Estimated by a model fitted to DFT

- film of rhombohedral TlErS2(0001) on cubic Rb2PtCl6(111): ML-r²SCAN+rVV10 work of separation 0.19 J/m²